Calculated results with some random noise added

{"compound": "monoclinic HfO2", "space_group": "P21/c", "system": "Sn on Hf's site next to Ti on Hf's site", "method": "approximate HSE06", "binding energy associated with Sn_Hf(0) + Ti_Hf(+1) → Sn_Hf–Ti_Hf(+1) [eV]": 0.19}